Learned estimates of DFT results (not first-principles results).

Within ML-DFT (r2SCAN), BaMnAl$_9$Pd$_3$ (C2) is found to have a r.m.s. Fermi speed of 4.10 ×10⁵ m/s.